crystal; space group; system; method; remark; result
(Al,Gd)Ox-inserted amorphous SiO2/HfO2 at a cation dose of 10.9×10¹⁴ cm⁻² (50% Al, 50% Gd); -; -; ML-DFT-r2SCAN; "a learned potential made the glass; this method failed a lab check; the HfO2 is largely crystalline"; threshold voltage shift ΔVth -0.207 V
HfMo8Br9N2; C2/m; (10-1) surface; ML-DFT-r2SCAN; -; γ_surf 0.06 J/m^2
Ba in Au at 550 K; -; -; ML-DFT-r2SCAN; -; free energy of solute segregation to grain boundaries -1.65 eV
AlBeTi6La6Ge4; P4mm; -; ML-DFT-r2SCAN; -; B0 65 GPa
glassy hafnium-silicon-boron (83 at.% Hf, 10 at.% Si and 7 at.% B); -; -; ML-DFT-r2SCAN; a learned potential made the glass; per-atom formation energy -0.12 eV atom⁻¹
NbGaBa2O6; Fmm2; Ga–Nb antisite pair, charge: 0; ML-DFT-r2SCAN; -; total energy change on exchanging the positions of two nearby atoms 0.61 eV
C10H10N2S6Zn; C2/c; -; ML-r2SCAN+rVV10; -; me* 4.4 m_e
CrCs3Br6; P21/c; -; ML-r2SCAN+U+rVV10; -; estimated band gap Eg 2.40 eV
MgSr2Te3; Pnma; O substituting for Te, in the growth that favours it most; ML-r2SCAN with HSE06 band edges; further charges may be stable; defect formation energy at mid-gap 1.93 eV
MgSe2; Pa-3; Br substituting for Se, in the growth that favours it most; ML-r2SCAN with HSE06 band edges; further charges may be stable; defect formation energy at mid-gap 1.32 eV
silicon-arsenic-tellurium-selenium glass (9 at.% Si, 19 at.% As, 31 at.% Te and 41 at.% Se); -; -; an ML model of a learned potential; -; density 4.46 g/cm³
PtF4(110) surface; Fdd2; from the bulk band edges; ML-DFT-HSE06; -; IP 10.51 eV